Estimates, from a fitted model

# ML-estimated melting point [K]
CaCl3F11: 280
RbPd: 810
RbAlCl4 (Pnma): 540
VSiPd: 1700
K2CdI4: 680
Sr2CdSb2: 1300
Tl9Te6In: 820
AgAsF6: 450